Crystal; Functional; Barrier height Φ_Bn [eV]
Ga(010) on SrO(001) (rock salt structure); ML-r2SCAN+rVV10 with HSE06 band edges; 2.30
Tl(0001) on CaF2(111) (fluorite structure); ML-r2SCAN+rVV10 with HSE06 band edges; 3.21